Estimated by a model fitted to DFT

According to estimated r2SCAN, Mn on the Al site paired with a Al vacancy in the -3 charge state in α-Al2O3 has a migration enthalpy of 2.51 eV.